Ag₂As₂O₇ (C2/m) / ML-r²SCAN / predicted volume deformation potential of the minimum direct band gap: 0.16 eV
Cu3O2F6 (P-1) / ML-r2SCAN+U / predicted volume deformation potential of the minimum direct band gap: 0.43 eV
C16H12N2O6Mg (P-1) / ML-r2SCAN+rVV10 / predicted volume deformation potential of the minimum direct band gap: 0.63 eV
BeMgSi₂Sb₄ (P3₂) / ML-r2SCAN+rVV10 / predicted volume deformation potential of the minimum direct band gap: 0.77 eV